Surrogate-model predictions

We ran estimated HSE06 on the Si_C-Zn_C complex in diamond (carbon) (remark: shallow levels aren't counted) and found that its acceptor ionization energy (0/−) is 3.78 eV. We ran ML-predicted r²SCAN on S interstitial migration in zinc-blende aluminium arsenide (+2 charge state) and found that its migration barrier is 1.4 eV. When the Al_Si-Ga_Si complex in diamond cubic elemental silicon is calculated with surrogate HSE06, the complex binding energy (EF at the CBM, energy released on pairing) is -0.67 eV. When Cl on N's site next to interstitial Ni in wurtzite GaN (P63mc) is calculated with surrogate HSE06, the complex binding energy (Cl_N^2+ + Ni_i^0 → (Cl_N–Ni_i)^2+, energy released on pairing) is 0.08 eV. We ran surrogate HSE06 on Mn on Al's site next to interstitial Cr in wurtzite AlN (P63mc) and found that its complex binding energy (neutral pair from neutral constituents, energy released on pairing) is 3.12 eV. When the Ti_Ga-Ga_i complex in monoclinic gallia is calculated with estimated HSE06 (remark: shallow levels aren't counted), the transition level ε(4+/3+) measured from the VBM is 2.2 eV. We ran ML-estimated HSE06 on the W_Hf-Cu_i complex in m-hafnium dioxide and found that its complex binding energy (neutral pair from neutral constituents, energy released on pairing) is 0.96 eV. When the O_P-Li_i complex in zinc-blende gallium(III) phosphide (F-43m) is calculated with estimated HSE06, the complex binding energy (O_P^+ + Li_i^+ → (O_P–Li_i)^2+, energy released on pairing) is -0.19 eV. When the P_O-V_Al complex in α-aluminium oxide is calculated with ML-HSE06 (remark: shallow levels aren't counted), the transition level ε(6+/5+) measured down from the CBM is 7.98 eV. When O-vacancy-assisted migration of O-site P in rock-salt magnesia (+1 charge state) is calculated with ML-predicted HSE06, the migration barrier is 2.78 eV. We ran ML-estimated HSE06 on the N_F-F_i complex in calcium difluoride (CaF2) (Fm-3m) (remark: shallow levels aren't counted) and found that its transition level ε(3+/2+) measured from the VBM is 0.77 eV. We ran ML-HSE06 on the C_Ge-N_i complex in diamond-cubic germanium (Fd-3m) (remark: shallow levels aren't counted) and found that its acceptor ionization energy (0/−) is 0.57 eV. When the C_La-O_La complex in A-lanthanum(III) oxide is calculated with ML-HSE06 (remark: shallow levels aren't counted), the transition level ε(0/2−) measured from the VBM is 3.35 eV. When Ge on Zn's site next to Sb on Zn's site in wurtzite ZnO (P63mc) is calculated with ML-estimated HSE06 (remark: shallow levels aren't counted), the transition level ε(2+/+) measured down from the CBM is 0.51 eV. When the C_Ga-Si_Ga complex in gallium(III) antimonide-I is calculated with ML-HSE06, the complex binding energy (neutral pair from neutral constituents, energy released on pairing) is 0.52 eV. We ran ML-HSE06 on Se on O's site next to Y on Ge's site in rutile GeO2 (P42/mnm) and found that its complex binding energy (Se_O^0 + Y_Ge^- → (Se_O–Y_Ge)^-, energy released on pairing) is -0.01 eV.